Neural-network predictions for real and hypothetical materials (not simulated directly)

Zn2Bi3B3Pd13 (Cmmm) by ML-DFT (r2SCAN) -> estimated band gap 0.00 eV
CdS0.375Se0.5625Te0.0625/Al0.625Ga0.375As0.1875Sb0.8125 on AlP(001) by ML-HSE06 + SOC (remark: this method failed a lab check) -> conduction band discontinuity ΔEc (positive if higher in Al0.625Ga0.375As0.1875Sb0.8125) 0.57 eV
SrV4O6 (P21/m, no. 11) by ML-r²SCAN+U -> bulk modulus K 163 GPa
LiY6Pd4O6 (R3m) by ML-r²SCAN+U -> direction-averaged coefficient of linear thermal expansion (CLTE) at 300 K 11.2 10⁻⁶/K
La5Pd2Sb (I4/mcm, no. 140), (105) surface plane by ML-DFT (r2SCAN) -> surface energy per unit area 0.82 J m-2
Zn7Sb2O12 (C2/c, no. 15) by ML-DFT (r2SCAN) -> bulk modulus K 153 GPa
Ba2Np3S8 (C2/m) by ML-hybrid DFT (HSE06) -> estimated band gap 2.07 eV
amorphous Al19Ga32Ge40Te9 by ML-hybrid DFT (HSE06) (remark: a learned potential made the glass) -> estimated band gap (tail states excluded) 1.84 eV
Y3Lu23Pa2O44 (P212121) by ML-DFT (r2SCAN) (remark: without LO-TO splitting) -> highest phonon wavenumber at q = 0 (without LO–TO splitting) 684 cm⁻¹
Ru(CO)2(CN)2 (R-3m), Ru and N on each other's sites, charge: 0 by ML-DFT (r2SCAN) -> formation energy of a close antisite pair 5.17 eV
amorphous Ga32Sb34Se34 by ML-r²SCAN+rVV10 (remark: a learned potential made the glass) -> tensile modulus 40.9 GPa
InTiN2 (R-3m, no. 166), (10-11) surface plane by ML-DFT (r2SCAN) -> electron work function 3.99 eV
Ba3YInS6 (R-3c, no. 167), (10-14) surface plane, from the bulk band edges by ML-r²SCAN+rVV10 -> E_vac − E_VBM 5.08 eV
bilayer CoCl2 by ML-r²SCAN+rVV10 (remark: this method failed a lab check) -> work of adhesion (Wad) 0.207 J m-2
GeNb(PO4)3 (R3c, no. 161), (11-20) surface plane, from the bulk band edges by ML-hybrid DFT (HSE06) -> E_vac − E_VBM 11.31 eV
Hg0.25Cd0.5625Mg0.1875Te–MgTe heterointerface grown on CdTe(001) by ML-HSE06 + SOC (remark: this method failed a lab check) -> conduction band discontinuity ΔEc (positive if higher in MgTe) 1.20 eV
Eu5Ge3H (I4/mcm) by ML-DFT (r2SCAN) -> modulus of elasticity in shear 28.4 GPa
WI6 (Pnma), (230) surface by ML-r²SCAN+rVV10 -> surface energy per unit area 0.15 J m-2
Y5Ta3Sb4O21 (P31m, no. 157) by ML-DFT (r2SCAN) -> conduction-band effective mass 1.32 m_e
a-ZrO2 with a Si3Ta metal gate by ML-DFT (r2SCAN) (remark: a learned potential made the glass; this method failed a lab check) -> effective work function 3.95 eV
In2GaSb3 (Imm2, no. 44) by ML-r²SCAN+rVV10 -> bulk modulus K 48.5 GPa
La4S4Se3 (Amm2) by ML-HSEsol -> estimated band gap 2.05 eV
silver bismuth selenide (AgBiSe2) (Pnma, no. 62), (001) surface plane by ML-r²SCAN+rVV10 -> E_vac − E_VBM 5.67 eV
tetragonal ZrO2(100)/trigonal GeO2(10-10) heterojunction by ML-r²SCAN+rVV10 with HSE06 band edges -> valence band discontinuity ΔEv (positive if higher in ZrO2) 0.44 eV